Machine-learning estimates, not calculations

cubic TiW (110) [bcc (110)] on top of hexagonal vanadium phosphide (10$\bar{1}$0) | ML-estimated r²SCAN+rVV10 | W$_{sep}$: 4.03 J m⁻²